A Rb atom occupying a Ba lattice site in BaY2O4 (#62) (in the growth that favours it most) was studied in ML-r2SCAN with HSE06 band edges (remark: further charges may be stable), where its ΔH_f (E_F = E_VBM + E_g/2) equals -0.4 eV.